Estimated by a model fitted to DFT

| Crystal | Symmetry | System | Method | Result |
|---|---|---|---|---|
| diamond cubic Si | No. 227 | Pd_Si-Mn_Si | ML-estimated HSE06 | pairing energy (E_F at the VBM, isolated defects minus complex) 0.59 eV |
| monoclinic HfO2 | - | Fe_i-Sr_Hf | ML-estimated HSE06 | pairing energy (E_F at midgap, isolated defects minus complex) 0.88 eV |
| alpha-GaN | - | F_i-Zr_Ga | ML-estimated HSE06 | pairing energy (neutral pair from neutral constituents, isolated defects minus complex) 3.56 eV |
| corundum (Al2O3) | - | Sn_Al-Si_O | surrogate HSE06 | pairing energy (Si_O^{2+} + Sn_Al^{1+} → (Si_O-Sn_Al)^{3+}, isolated defects minus complex) 0.24 eV |